Calculated results with some random noise added

{"formula": "monoclinic ZrO2", "case": "Si on the Zr sublattice as a nearest neighbour of one Mg atom in place of a host Zr atom", "xc": "approximate HSE06", "remark": "some electrons of Mg_Zr–Si_Zr(-3) may be the host's own", "transition level above valence band (-2/-3) [eV]": 4.48}
{"formula": "bulk 2H-WSe2", "case": "one H atom in an interstitial position and the Re-on-W substitution side by side", "xc": "approximate HSE06", "thermodynamic +2/+1 level above the valence band [eV]": 0.8}
{"formula": "monoclinic HfO2", "case": "Ba in place of one Hf atom paired with Sr in place of one Hf atom", "xc": "approximate HSE06", "transition level for -2/-4 relative to the VBM [eV]": 2}
{"formula": "cubic BAs", "case": "Be_B-C_As complex", "xc": "approximate HSE06", "transition level for -1/-2 relative to the VBM [eV]": 0.15}
{"formula": "ZB InP", "case": "1NN complex of an empty P lattice site with the Be-on-In substitution", "xc": "approximate HSE06", "transition level above valence band (+2/0) [eV]": 0.68}
{"formula": "wurtzite BeO", "case": "O vacancy", "xc": "approximate HSE06", "transition level above valence band (0/-2) [eV]": 8.23}
{"formula": "4H-SiC", "case": "B_Si-F_i pair", "xc": "approximate HSE06", "remark": "B_Si–F_i can rearrange into a lower defect", "ε(0/-2) referenced to the valence band edge [eV]": 2.22}
{"formula": "wurtzite GaN", "case": "one H atom in an interstitial position and one Al atom in place of a host Ga atom on neighbouring sites", "xc": "approximate HSE06", "+1/-1 thermodynamic level (from VBM) [eV]": 2.52}
{"formula": "bixbyite Sc2O3", "case": "nearest-neighbour pair of the F-on-O substitution and the O vacancy", "xc": "approximate HSE06", "E(+3/+2) − E_VBM [eV]": 3.34}
{"formula": "wurtzite AlN", "case": "S_N-Si_Al complex", "xc": "approximate HSE06", "transition level for +2/+1 relative to the VBM [eV]": 4.35}
{"formula": "cassiterite (SnO2)", "case": "Sb on Sn's site next to Ta on Sn's site", "xc": "approximate HSE06", "remark": "at or just beyond a band edge in HSE06", "ε(+2/0) above the valence band maximum [eV]": 2.58}
{"formula": "silicon", "case": "Zn at a site normally held by Si next to the Sn-on-Si substitution", "xc": "approximate HSE06", "remark": "at or just beyond a band edge in HSE06", "position of the +1/0 level above the VBM [eV]": 0.36}
{"formula": "InGaZnO4", "sg": "P2/m", "case": "single Sn atom replacing Ga directly beside Zn substituting for Ga, an ordered alloy", "xc": "approximate HSE06", "+1/0 thermodynamic level (from VBM) [eV]": 0.81}
{"formula": "quartz (SiO2)", "sg": "P3221", "case": "N_O substitutional defect in the first coordination shell of one F atom in an interstitial position", "xc": "approximate HSE06", "remark": "N_O–F_i can rearrange into a lower defect", "0/-1 ionization level above the VBM [eV]": 4.14}
{"formula": "rhombohedral perovskite LaAlO3", "case": "F in place of one O atom paired with substitutional N on the O sublattice", "xc": "approximate HSE06", "transition level above valence band (+1/0) [eV]": 1.35}
{"formula": "rutile GeO2", "case": "F on O's site next to a vacancy of O", "xc": "approximate HSE06", "remark": "at or just beyond a band edge in HSE06", "transition level above valence band (0/-1) [eV]": 3.72}